Machine-learning estimates, not calculations

At the ML-estimated r2SCAN+rVV10 level, P6₃/mmc Ta₂AlC(0001) on Fd3̄m zinc rhodium oxide (111) (remark: this method failed a lab check: work of separation) shows a work per unit area to separate the interface into two free surfaces of 3.92 J/m².

At the ML-estimated r2SCAN+rVV10 level, Cd(0001) on GeO2(0001) (quartz structure) (remark: this method failed a lab check: a work of adhesion's change between two substrates) shows a reversible work per unit area to separate the interface into two free surfaces of 0.42 J/m².

At the ML-estimated r2SCAN+rVV10 level, R3̄m KSmS₂(101̄4) on F4̄3m zinc telluride (100) shows a work per unit area to separate the interface into two free surfaces of 0.65 J/m².

At the ML-estimated r2SCAN+rVV10 level, P6̄m2 tungsten mononitride (0001) on Pnma lanthanum indate (110) (remark: this method failed a lab check: work of separation) shows a work per unit area to separate the interface into two free surfaces of 2.86 J/m².